Values estimated by a neural network

ML-r2SCAN+rVV10 predicts that AuPS (space group Pbcn) has a CBM effective mass of 0.35 m₀.

ML-r2SCAN meta-GGA gives Na₂LaNdMo₄O₁₆ (space group I-4) a CBM effective mass of 3.7 m₀.

ML-r2SCAN+rVV10 predicts that RbTiBiMo₂O₁₀ (space group P2₁/c) has a CBM effective mass of 3.1 m₀.

ML-r2SCAN meta-GGA predicts that ordered SnRuSe₀.₆S₀.₄ (space group P2₁/c) has a CBM effective mass of 1.50 m₀.

ML-r2SCAN+rVV10 gives AgTlF4 (space group C2/c) a CBM effective mass of 0.43 m₀.

ML-r2SCAN+U predicts that KMoF₆ (space group Immm) has a CBM effective mass of 16.4 m₀.

ML-r2SCAN+rVV10 gives Sr₃BiP₂ (space group P-62m) a CBM effective mass of 0.232 m₀.

ML-r2SCAN+U predicts that NbFe(SO5)(SO4) (space group P21/m) has a CBM effective mass of 5.8 m₀.

ML-r2SCAN+rVV10 gives Ge₉Te₃Se₆S (space group Pbcm) a CBM effective mass of 0.33 m₀.

ML-r2SCAN+U gives NiMo2O7 (space group P21/c) a CBM effective mass of 5.8 m₀.

ML-r2SCAN+rVV10 gives ordered Ca₃Sb₀.₅AsP₀.₅ (space group P2₁/c) a CBM effective mass of 0.43 m₀.

ML-r2SCAN+rVV10 predicts that Rb₂LiZnI₅ (space group Pnma) has a CBM effective mass of 0.50 m₀.